Estimates, from a fitted model

ML-estimated band gap [eV]:
Mn2ZnGe2S6O, 2.86
Ge0.3Sn0.7O2, 3.87
ytterbium zinc sulfide (Yb2ZnS4) [Fd-3m], 2.44
Ag2ZnGeS4, 2.54
Ag2S4Si0.96Ge0.04Zn, 3.15
potassium zinc strontium fluoride (KZn0.08Sr0.92F3) [Pm-3m], 9.85
As0.99Hg3Bi0.01Se4Br, 2.12
As1.88Ge0.12Os, 0.79